Estimated by a model fitted to DFT

ML-estimated hybrid DFT (HSE06) predicts that a pair made of a vanadium-for-silicon substitution and a boron-for-silicon substitution in 3C-carborundum has an E_b for (B_Si-vanadium_Si)⁰ from B_Si¹⁻ + vanadium_Si¹⁺ (positive means attraction) of 0.58 eV. ML-estimated HSE06 predicts that an extra Na atom between lattice sites and substitutional Ti on the Hf site side by side in monoclinic HfO2 (space group P21/c) has a binding energy of the complex formed via Ti_Hf(-2) + Na_i(+1) → Ti_Hf–Na_i(-1) of 1.12 eV.